Learned estimates of DFT results (not first-principles results).

Crystal	Symmetry	System	Method	Remark	Result
Ba6Ge5N2	Pmmn	(012) surface	ML-r2SCAN+rVV10	-	WF 2.57 eV
tetragonal CsAuCl₃(001) covered by L12 CuAu₃(110)	-	-	ML-r2SCAN+rVV10 with HSE06 band edges	this method failed a lab check	Schottky barrier to the conduction band 0.04 eV
GeSiAs₂	No. 10	-	ML-r2SCAN and r2SCAN+rVV10	-	static εr 9.1
In₅Ba₂P₅	No. 62	Znᵢ, in the growth limit that most favours this defect	ML-r2SCAN+rVV10 with HSE06 band edges	further charges may be stable	defect formation energy at mid-gap 1.75 eV
(101)-oriented Re₄NaK₃F₂₄ surface	No. 19	from the bulk band edges	ML-DFT (r2SCAN)	-	VBM depth below vacuum 6.32 eV
LaSc₀.₂₅In₀.₇₅O₃–SrHfO₃ heterointerface grown on PrScO₃(001)	-	-	an ML model of a dielectric-dependent hybrid+SOC	this method failed a lab check	Ev(LaSc₀.₂₅In₀.₇₅O₃) - Ev(SrHfO₃) 0.70 eV
calcium metasilicate	No. 15	Clᵢ	an ML model of the study of a defect (r2SCAN, against HSE06's band edges)	further charges may be stable	defect formation energy at mid-gap under the most favorable growth conditions 1.72 eV
Ca₀.₅Pb₀.₅TiO₃–CaHfO₃ heterointerface grown on KTaO₃(001)	-	-	an ML model of a dielectric-dependent hybrid+SOC	this method failed a lab check	Ec(CaHfO₃) - Ec(Ca₀.₅Pb₀.₅TiO₃) 2.66 eV
Al₃RhNi₂	No. 166	-	ML-DFT (r2SCAN)	-	G 81 GPa
Hg2P3I	C2/c	interstitial H, in the growth that favours it most	ML-r2SCAN with HSE06 band edges	further charges may be stable	defect formation energy at mid-gap 1.13 eV
zinc in nickel at 650 K	-	-	ML-DFT (r2SCAN)	-	grain boundary segregation free energy -0.17 eV
In₀.₆₂₅Ga₀.₃₇₅As₀.₁₂₅P₀.₈₇₅–Al₀.₁₈₇₅Ga₀.₈₁₂₅As heterointerface grown on GaAs(001)	-	-	ML-HSE06+SOC	this method failed a lab check	Ev(In₀.₆₂₅Ga₀.₃₇₅As₀.₁₂₅P₀.₈₇₅) - Ev(Al₀.₁₈₇₅Ga₀.₈₁₂₅As) -0.21 eV
a-Sb₂₄Te₂₁Se₅₅	-	-	ML-r2SCAN+rVV10	a learned potential made the glass	mass density (ρ) 5.25 g/cm³
amorphous Ge25As8Ga20Se25S22	-	-	ML-r2SCAN+D3	a learned potential made the glass	formation energy E_f -0.31 eV atom⁻¹
In₀.₁₂₅Al₀.₆₈₇₅Ga₀.₁₈₇₅N–In₀.₂₅Al₀.₅₆₂₅Ga₀.₁₈₇₅N heterointerface grown on AlN(0001)	-	-	ML-HSE06+SOC	this method failed a lab check	Ev(In₀.₁₂₅Al₀.₆₈₇₅Ga₀.₁₈₇₅N) - Ev(In₀.₂₅Al₀.₅₆₂₅Ga₀.₁₈₇₅N) -0.30 eV
MnSbSe2	C2/m	-	ML-r2SCAN, quasi-harmonic to first order	-	mean linear thermal expansion coefficient at 300 K from r2SCAN 19.0 ppm/°C